These calculated values have been blurred a little, so none is exact

crystal  symmetry  system  method  remark  result
InGaZnO4  P2/m  Sn_int, q = +2, ordered crystalline  approximate r2SCAN  r2SCAN's barrier changed by -0.48 eV from the smaller supercell to the larger, so it may not be converged in the cell's size; In r2SCAN a form with the displaced host atom further from the guest, or the host further rearranged, lies up to 0.3 eV below the lowest compact form  energy barrier for diffusion (excluding formation) (along [0 1 0]) 1.03 eV
wurtzite AlN  P63mc  Sc occupying one Al site directly beside the Sc-on-Al substitution  approximate HSE06  -  ε(0/-1) referenced to the valence band edge 5.65 eV
InP  F-43m  0 state of N atom at an interstitial site, zinc-blende, unpaired electrons: 1  approximate HSE06  In r2SCAN, at the highest saddle, a mostly filled level lies 0.20 eV above the host's conduction edge, so with that method's gap the defect may not hold this charge there  kinetic barrier to long-range diffusion (in all three dimensions) 1.41 eV
germanium  -  As substituting for Ge next to Bi occupying one Ge site  approximate HSE06  -  charge-conserving binding energy for As_Ge(+1) + Bi_Ge(+1) + 2 e⁻ → As_Ge–Bi_Ge(0) 0.53 eV
Al  -  Cu on Al moving with a neighbouring V_Al, fcc  approximate r2SCAN  -  migration enthalpy (in all three dimensions) 1.05 eV
bixbyite Y2O3  -  aluminum substituting for yttrium next to an aluminum atom occupying an yttrium site  approximate HSE06  -  0/-1 ionization level above the VBM 5.53 eV
4H-SiC  P63mc  complex of O at a site normally held by C and the Ti_Si substitutional defect at nearest-neighbour separation  approximate HSE06  -  thermodynamic +1/0 level above the valence band 1.96 eV
Sc2O3  Ia-3  tungsten migration by the interstitial mechanism, bixbyite, charge +6  approximate r2SCAN  r2SCAN's barrier changed by -1.05 eV from the smaller supercell to the larger, so it may not be converged in the cell's size; In r2SCAN a form with the displaced host atom further from the guest, or the host further rearranged, lies up to 1.3 eV below the lowest compact form  diffusion barrier (in all three dimensions) 2.56 eV